ML estimates for known or invented materials (not calculations)

Pt3Sn(111) on LaScO3(100) (orthorhombic perovskite structure) by ML-r²SCAN+rVV10 (remark: this method failed a lab check) → work of separation W_sep 1.28 J/m2
amorphous SiO2/HfO2 stack with an oxide layer whose cations are 50% polonium and 50% scandium by ML-r2SCAN (remark: a learned potential made the glass; this method failed a lab check; the HfO2 is largely crystalline) → ΔVt -0.685 V
La2AuBa intermetallic [R-3m] by ML-r²SCAN+rVV10 → plasma frequency ωp 2.59 eV
a-Ge0.8Ta0.2O2.1 on an InP substrate by ML-r²SCAN with hybrid band edges (remark: a learned potential made the glass; this method failed a lab check) → conduction band offset (Ge0.8Ta0.2O2.1 relative to InP) 1.83 eV
CdNa2SiSe4 [Pmn2_1] by ML-r2SCAN → r2SCAN electronic dielectric constant 4.67
AlBa4SbO8 [Cmmm], 300 K by ML-r2SCAN → phonon thermal conductivity of the isotopically pure crystal 5.0 W/mK
YO6C2 [C2/m] by ML-r²SCAN+rVV10 → E_f -2.01 eV/atom
Ba4Fe3Ga5 intermetallic [P6_3/mmc] by ML-r²SCAN+rVV10 → shear modulus 20.9 GPa